ML estimates for materials that may not exist:

Compound	Space group	System	Functional	Surface formation energy [J m⁻²]
HfZnGa₂	P4/mmm	(111) slab	ML-r2SCAN+rVV10	1.51
Si₂O₃S	Ima2	(010) slab	ML-r2SCAN+rVV10	1.31
MnNiSn	F4̄3m	(110) slab	ML-r2SCAN meta-GGA	1.36
Nb₂Hf₃S₈	C2/m	(111̄) slab	ML-r2SCAN meta-GGA	0.48